Q: What does ML-r²SCAN give for Ta5HfNi2 (I4/mmm)?
A: The bulk modulus B is 195 GPa.

Task: estimate the ML-r²SCAN result for Rh3Ga2Sn (P4/mmm).
Answer: bulk modulus B 188 GPa

Task: estimate the ML-r²SCAN+rVV10 result for tetragonal MgZnHfS4 (P4_122, #91).
Answer: bulk modulus B 83 GPa

Q: What does ML-r²SCAN give for tetragonal Sr4Al6WO16 (I-4, #82)?
A: The bulk modulus B is 77 GPa.